Estimates, from a fitted model

# ML-estimated formation enthalpy [eV/atom]; ML-estimated Debye θ [kelvin]; ML-estimated linear coefficient of thermal expansion [×10⁻⁶ K⁻¹]
tetragonal Cl4 Cs2 Sn1 (P4/mmm): -1.79 140 31
Cl10 Cu2 K2 Te1: -1.14 160 28
Cu1 Pd3: -0.08 290 13
NdAgF4: -3.25 280 18
Br2 O1 Ta1: -1.80 180 18
TaF2: -2.29 280 9
Cs6VSbSe3O16: -1.73 210 29
Ca₀.₉₆Er₀.₀₄F₂.₁: -4.26 500 19
BGa: 0.01 520 11
O₀.₁Nb₀.₉S₁.₉₆: -1.16 290 11
Mg1 Pt2: -0.60 270 11
HoMn: -0.07 230 14
Ag5 Al3 F14: -2.63 290 18
Fd-3m Hg0.6O0.4: -0.44 130 20
tetragonal magnesium tetrafluoroborate (P4₂nm): -3.33 390 21
Cd1 I1: -0.51 120 38